Estimates, from a fitted model

Each compound, then its ML-estimated enthalpy of formation [eV atom⁻¹]
triclinic Ca2TaN3 [P-1, No. 2], -1.41
Bi2Sn2O7, -1.66
Cs2ZrI6, -1.47
AuBi2, -0.02
Pr25FeO39, -3.61
Rb6Ir3O9, -1.33
Yb6Br23, -1.75
NiRh2O4, -1.04